A fitted model's guesses for possibly hypothetical materials.

ML-r²SCAN run on In3Ba2Si [Pmm2] finished: elastic stiffness C12 = 17 GPa
ML-r²SCAN run on Zn7PtLa2 [P-4m2] finished: elastic stiffness C12 = 53 GPa
ML-r2SCAN+U run on Cr3Lu2LaF18 [Fm-3m] finished: elastic stiffness C12 = 34 GPa
ML-r²SCAN run on Ho2Ti3Cu4 [P-62m] finished: elastic stiffness C12 = 76 GPa
ML-r²SCAN run on Zr3Ru2In [P4/mmm] finished: elastic stiffness C12 = 83 GPa
ML-r²SCAN run on Ti2CoInCu2Al2 [P1] finished: elastic stiffness C12 = 81 GPa
ML-r²SCAN run on PtY5 [C2/m] finished: elastic stiffness C12 = 32 GPa
ML-r²SCAN run on Ti5SiSn2 [I4/mcm] finished: elastic stiffness C12 = 84 GPa
ML-r²SCAN run on Ge2Se3 [P6_3/mmc] finished: elastic stiffness C12 = 39 GPa
ML-r²SCAN run on Ni8InCr [C2] finished: elastic stiffness C12 = 147 GPa
ML-r2SCAN+rVV10 run on La3Zr4AlO2 [Cmm2] finished: elastic stiffness C12 = 56 GPa
ML-r²SCAN run on V5Pd4Cu [P21212] finished: elastic stiffness C12 = 87 GPa